Q: What does ML-r2SCAN+rVV10 give for VSn3F18 in No. 2?
A: The bulk modulus is 22.1 GPa.

Task: estimate the ML-HSE06 result for Zr8ScMnHg2S18 in No. 156.
Answer: estimated band gap 0.00 eV

Task: estimate the ML-PBEsol result for CaTi63 in No. 42.
Answer: shear modulus 46.2 GPa

Task: estimate the ML-r²SCAN result for Y7Mg in No. 225.
Answer: formation energy 0.04 eV per atom

Q: What does ML-HSE06 give for Cs3NbO4 in No. 13?
A: The estimated band gap is 4.93 eV.

Task: estimate the ML model of the study of a defect (r2SCAN+rVV10, against HSE06's band edges, with one trapped carrier's self-interaction removed) result for Cd on Si's site in SiSeS in P21/c (remark: further charges may be stable).
Answer: defect's formation energy in mid-gap, under the growth that favours it 1.93 eV

Task: estimate the ML-r2SCAN with HSE06 band edges result for a sulfur-on-gallium antisite (S(Ga)) in Ga3AsS3 in No. 31 (remark: further charges may be stable).
Answer: transition level above valence band (0/-1) 0.72 eV

Q: What does ML-r2SCAN+U, with HSE06's ε∞ give for NaNpO4 in No. 3?
A: The static dielectric constant is 10.9.

Task: estimate the ML-RPBE result for SrMo2O6 (100) in No. 62.
Answer: adsorption energy of H by RPBE -0.24 eV

Q: What does ML-HSE06 + SOC give for GaAs0.625Sb0.375/AlAs0.8125Sb0.1875 on GaAs(110) (remark: this method failed a lab check)?
A: The electron barrier from the first layer into the second is -0.15 eV.

Q: What does ML-r2SCAN+rVV10 give for the Mo (100)/ML ZrS2 contact?
A: The unrelaxed work of separation is 3.11 J/m².

Q: What does ML-HSE06 give for a-S71Se17Sb12 (remark: a learned potential made the glass)?
A: The estimated gap without tail states is 2.35 eV.

Task: estimate the ML-r²SCAN result for Ag3Zn4 in No. 176.
Answer: formation energy -0.03 eV per atom

Task: estimate the ML-r²SCAN result for Sr6In5Al in No. 74.
Answer: plasma frequency 4.23 eV

Q: What does ML-r2SCAN with HSE06 band edges give for Se on P's site in RhP2 in P21/c (remark: further charges may be stable)?
A: The transition level above valence band (+1/0) is 0.77 eV.

Q: What does ML-r²SCAN give for YAl2Si in No. 83?
A: The bulk modulus is 86 GPa.